Estimated by a model fitted to DFT

When P2/c ScTaO4(110) on Fm-3m GeTe(110) is calculated with ML-estimated r2SCAN+rVV10, the separation work is 0.43 J/m².

When Fm-3m CoSi2(111) on Pm-3n Nb3Sn(111) is calculated with ML-estimated r2SCAN+rVV10, the separation work is 3.89 J/m².

When orthorhombic ScAlN$_{2}$(010) [wurtzite (10-10)] grown on tetragonal Ca$_{4}$As$_{2}$O(001) is calculated with ML-estimated r2SCAN+rVV10, the separation work is 1.18 J/m².

We ran ML-estimated r2SCAN+rVV10 on cubic LuPd(110) grown on rhombohedral AlF$_{3}$(0001) (remark: this method failed a lab check: work of separation) and found that its separation work is 1.61 J/m².

We ran ML-estimated r2SCAN+rVV10 on cubic CoAl(111) grown on monoclinic Gd$_{3}$BiO$_{3}$(001) (remark: this method failed a lab check: work of separation) and found that its separation work is 1.94 J/m².

We ran ML-estimated r2SCAN+rVV10 on fcc Au(100) grown on rock-salt KI(100) (remark: this method failed a lab check: work of separation) and found that its separation work is 0.49 J/m².

When cubic SrZrO$_{3}$(100) grown on P-AuBr(001) is calculated with ML-estimated r2SCAN+rVV10, the separation work is 0.35 J/m².

When bcc V(100) grown on rutile RuO$_{2}$(110) is calculated with ML-estimated r2SCAN+rVV10, the separation work is 5.24 J/m².

When monoclinic CuAl(11$\bar{2}$) grown on cubic InAs(110) is calculated with ML-estimated r2SCAN+rVV10 (remark: this method failed a lab check: work of separation), the separation work is 1.43 J/m².

We ran ML-estimated r2SCAN+rVV10 on the Ag(001)/Ta$_{2}$Si(112) (CuAl2 type) interface (remark: this method has passed no lab check, and failed one on pairs that react) and found that its ideal work of separation (W$_{sep}$) is 2.64 J/m².

When Fm-3m K2SnCl6(111) on F-43m BeS(111)A is calculated with ML-estimated r2SCAN+rVV10, the separation work is 0.53 J/m².

When Fm-3m RbBr(110) on Pnnm RuSb2(101) is calculated with ML-estimated r2SCAN+rVV10, the separation work is 0.37 J/m².

We ran ML-estimated r2SCAN+rVV10 on Fm-3m Al(110) on R-3c LaAlO3(11-20) (remark: this method failed a lab check: work of separation) and found that its separation work is 1.24 J/m².

When P6/mmm TaB2(0001) on I-42d CuInS2(101) is calculated with ML-estimated r2SCAN+rVV10 (remark: this method failed a lab check: work of separation), the separation work is 3.19 J/m².

When Cmce Ga(001) on P63/mmc WSe2(0001) is calculated with ML-estimated r2SCAN+rVV10 (remark: this method failed a lab check: work of separation), the separation work is 0.44 J/m².

We ran ML-estimated r2SCAN+rVV10 on cubic BP(110) grown on monoclinic ZrS$_{3}$(001) and found that its separation work is 0.45 J/m².

When Im-3m W(100) on P-4m2 InGaSb2(001) [zincblende (100)] is calculated with ML-estimated r2SCAN+rVV10 (remark: this method failed a lab check: work of separation), the separation work is 3.16 J/m².

When monoclinic Pd$_{7}$Se$_{2}$(001) grown on tetragonal CoPt(100) is calculated with ML-estimated r2SCAN+rVV10, the separation work is 3.34 J/m².

When TaN(10$\bar{1}$0) (P$\bar{6}$2m) grown on rhombohedral LiPb(11$\bar{2}$0) is calculated with ML-estimated r2SCAN+rVV10, the separation work is 2.49 J/m².

When P63/mmc Ti2AlC(0001) on Pm-3m HoTl(110) is calculated with ML-estimated r2SCAN+rVV10, the separation work is 3.03 J/m².

We ran ML-estimated r2SCAN+rVV10 on I41md NbP(001) on R-3m Bi(01-12) and found that its separation work is 2.81 J/m².

We ran ML-estimated r2SCAN+rVV10 on Pm-3m CsPbCl3(110) on Fm-3m Rb2S(110) and found that its separation work is 0.74 J/m².

We ran ML-estimated r2SCAN+rVV10 on cubic Mg$_{2}$Sn(110) grown on fluorite CaF$_{2}$(110) and found that its separation work is 0.71 J/m².

We ran ML-estimated r2SCAN+rVV10 on tetragonal Cu$_{2}$ZnSiTe$_{4}$(110) grown on cubic SrCl$_{2}$(110) and found that its separation work is 0.39 J/m².

When cubic Cs$_{2}$GeF$_{6}$(111) grown on cubic ZrO$_{2}$(111) is calculated with ML-estimated r2SCAN+rVV10, the separation work is 0.25 J/m².

We ran ML-estimated r2SCAN+rVV10 on P63/mmc MoSe2(0001) on R-3 ScCl3(0001) and found that its separation work is 0.25 J/m².

When TiSi$_{2}$(001) (Cmcm) grown on B2 TbMg(100) is calculated with ML-estimated r2SCAN+rVV10, the separation work is 2.67 J/m².

When cubic V$_{3}$Si(111) grown on cubic ZrO$_{2}$(111) is calculated with ML-estimated r2SCAN+rVV10 (remark: this method failed a lab check: work of separation), the separation work is 1.92 J/m².

We ran ML-estimated r2SCAN+rVV10 on P-3m1 Ti2O(01-11) on P21/c Sr2B2O5(001) (remark: this method failed a lab check: work of separation) and found that its separation work is 1.21 J/m².

We ran ML-estimated r2SCAN+rVV10 on trigonal TiSe$_{2}$(0001) grown on orthorhombic Y$_{3}$TaO$_{7}$(110) (remark: this method failed a lab check: work of separation) and found that its separation work is 0.58 J/m².

We ran ML-estimated r2SCAN+rVV10 on cubic GaSb(111)A grown on rhombohedral SnSb$_{2}$Te$_{4}$(0001) and found that its separation work is 0.37 J/m².

We ran ML-estimated r2SCAN+rVV10 on P63/mmc Zn(0001) on P-31m SrSb2O6(10-11) (remark: this method failed a lab check: work of separation) and found that its separation work is 0.9 J/m².